| formula | symmetry | functional | phonon cut-off frequency ν_max [cm-1] |
|---|---|---|---|
| GeLa | P2₁3, no. 198 | ML-r2SCAN meta-GGA | 186 |